Estimates for ideal, clean interfaces

{"compound": "ZrNi3(10-10) deposited on TaN(10-10) (P-62m)", "method": "ML-r²SCAN+rVV10", "work of separation [J/m²]": 4.8}